Estimates, from a fitted model

Columns: ML-estimated high-frequency dielectric constant; ML-estimated energy of formation [eV/atom]; ML-estimated Debye temperature [kelvin]; ML-estimated thermal conductivity [W/(m K)]
TbDyO3, 3.98 -3.86 400 2.3
Sr3Zr2O7 (I4/mmm), 3.93 -3.56 520 2.7
WI6, 8.4 -0.14 104 0.9
ErMnAsO, 8.3 -2.06 275 3.9
CaDyInO4, 3.90 -3.04 433 3.1
Ba3ZnSn4O12, 3.75 -2.40 417 2.6
Li2.94Na0.06As, 6.5 -0.77 466 3.5
Nb3Tl2SnF21, 2.38 -2.91 191 0.76
Gd2CoO4 (I4/mmm), 4.80 -3.03 386 3.0
ZnMnCr4O8, 4.55 -2.31 567 6.5
RbMn(MoO4)2 (P-3m1), 3.42 -2.07 250 2.0
RbAlCl4, 2.37 -2.09 166 0.77
Mg0.88Co0.12O, 3.16 -2.85 848 9
Dy2MgO4, 3.70 -3.63 442 3.4
Na2Nd4O7, 3.93 -3.23 376 1.6
Ag3Bi2F9, 3.02 -1.86 208 0.50
Cd3Cs2S4, 4.48 -1.04 177 0.9
Ti2Al2O7, 3.80 -3.32 680 4.5
Na4Si5O12, 2.23 -2.90 521 2.8
Sr3PbO4, 4.80 -2.57 328 2.0
Mg0.96Fe0.04O, 3.01 -3.04 906 17
Cr2CdTe4, 10.4 -0.45 189 2.2
Y(GaS2)3 (C2), 5.6 -1.30 294 1.5
K2Ti2O5, 3.36 -2.91 425 2.8